Estimates, from a fitted model

For each compound: ML-estimated band gap [eV]; ML-estimated bulk modulus B [GPa]
Ce$_{2}$Te$_{2}$O$_{7}$, 2.74 74
CdBa$_{2}$P$_{2}$O$_{8}$, 4.91 75
Cs$_{2}$Cl$_{4}$O$_{11}$, 6.67 11.7
Ba$_{2}$Si$_{0.9}$Ge$_{0.1}$, 0.64 24.6
ZnMnSc$_{2}$O$_{6}$, 2.31 191
Hg$_{3}$AsS$_{4}$F, 2.40 36.5
SrTl$_{4}$S$_{3}$, 1.60 25.9
Al$_{2}$EuTe$_{4}$, 1.87 27.1
InBi$_{0.02}$Sb$_{0.98}$, 0.17 47.2
Ga$_{2}$BP$_{3}$O$_{12}$, 6.95 48.7
Tl$_{5}$Te$_{2.75}$Pt$_{0.25}$, 0.28 27.3
Cd$_{0.25}$Hg$_{0.75}$Te, 0.13 41.6
KIF$_{4}$, 3.90 18.3
SnAu$_{3}$As$_{7}$, 0.53 81
WSeO, 1.40 79
Pm$\bar{3}$m Cs$_{3}$HS, 3.31 12.5
Mn2HgSiTe4, 1.17 34.2
AlNaGeO$_{4}$, 5.85 57
MnK$_{2}$Ge$_{2}$Se$_{6}$, 1.89 21.6
B$_{2}$SI$_{2}$O$_{11}$, 4.37 29.9
KAl$_{0.4}$In$_{0.6}$S$_{2}$, 3.37 25.4
Pbcn Ba$_{3}$Dy$_{2}$P$_{3.8}$Zr$_{0.2}$S$_{16}$, 3.06 33.4
GaNaCl$_{4}$, 5.74 12.9
P3m1 ClInTe, 2.37 21.9